Estimates for ideal, clean interfaces

According to surrogate r²SCAN+rVV10, PtSi (011) [Pnma] on a ZnAs (001) [Pbca] substrate (remark: this method failed a lab check: work of separation) has a work of separation (WoS) of 1.61 J m⁻².

At the surrogate r²SCAN+rVV10 level, CoGa (110) [Pm-3m] on an Ag2SO4 (011) [Fddd] substrate (remark: this method failed a lab check: work of separation) shows a work of separation (WoS) of 1.41 J m⁻².

At the surrogate r²SCAN+rVV10 level, Ti6Ge5 (010) [Ibam] on a HfB12 (100) [Fm-3m] substrate shows a work of separation (WoS) of 3.44 J m⁻².

According to surrogate r²SCAN+rVV10, ScRh3 (100) [Pm-3m] on a BaSiO3 (001) [P212121] substrate (remark: this method failed a lab check: work of separation) has a work of separation (WoS) of 1.04 J m⁻².

At the surrogate r²SCAN+rVV10 level, Fm-3m HfN(100) on R-3c Ni3C(11-23) shows a work of separation (WoS) of 3.22 J m⁻².

At the surrogate r²SCAN+rVV10 level, P21/m TaSe3(001) on P63/mmc AuSn(10-11) shows a work of separation (WoS) of 0.77 J m⁻².

At the surrogate r²SCAN+rVV10 level, LaOBr (001) [P4/nmm] on a MoS2 (0001) [P63/mmc] substrate shows a work of separation (WoS) of 0.23 J m⁻².

According to surrogate r²SCAN+rVV10, HfN (100) [Fm-3m] on a CuScO2 (10-10) [P63/mmc] substrate (remark: this method failed a lab check: work of separation) has a work of separation (WoS) of 1.73 J m⁻².